ZnSr2Se2S in Pmc2_1, orthorhombic
functional: ML-r²SCAN+rVV10
predicted least direct gap slope with log volume: -0.1 eV

ScS2 in Immm, orthorhombic
functional: ML-r²SCAN+rVV10
predicted least direct gap slope with log volume: 1.4 eV

K3N4H12Br3 in I-43d, cubic
functional: ML-r2SCAN
predicted least direct gap slope with log volume: -3.1 eV

Sr8ZnN6 in P63/mcm
functional: ML-r2SCAN
predicted least direct gap slope with log volume: -1.2 eV